Neural-network predictions for materials that may not exist (not first-principles results):

formula	space group	system	method	remark	energy of defect formation with the Fermi level at the gap centre [eV]
ordered Ga0.75Al0.25Sb	No. 215	Sb_Ga, in the growth limit that most favours this defect	ML-r2SCAN+rVV10 with HSE06 band edges	further charges may be stable	1.55